| Formula | Space group | System | Theory | Remark | Result |
|---|---|---|---|---|---|
| Ru8Ni | I4/mmm | - | ML-r²SCAN+rVV10 | - | elastic shear modulus 180 GPa |
| amorphous Ge48Ti27Hf18Si7 oxide | - | - | ML-r²SCAN+rVV10 | a learned potential made the glass | modulus of elasticity in tension 76 GPa |
| amorphous Hf34.3O59.8N5.9 | - | - | ML-r²SCAN with HSE06's shift | a learned potential made the glass; this method failed a lab check | estimated optical gap E_opt from Tauc extrapolation 4.4 eV |
| ZnCdS2 | Pmc21 | (121) surface | ML-r²SCAN | - | ionization potential 6.3 eV |
| BaO(100) deposited on CuGaS2(110) | - | - | ML-r²SCAN+rVV10 with HSE06 band edges | - | valence-band edge of BaO above that of CuGaS2 -0.4 eV |
| Ba9Nb3VGa3O5 | F-43m, cubic | - | ML-r²SCAN+U | - | bare plasma frequency ωpl 1.3 eV |
| calcium palladium silicide Ca2Pd12Si7 | P-3, trigonal | - | ML-r²SCAN | - | estimated energy band gap 0.0 eV |
| junction between Ag0.5K0.5NbO3 and BaTiO3, (001) orientation, at the in-plane lattice constant of BaTiO3 | - | - | an ML model of a dielectric-dependent hybrid+SOC | this method failed a lab check | conduction-band edge of BaTiO3 above that of K0.5Ag0.5NbO3 0.4 eV |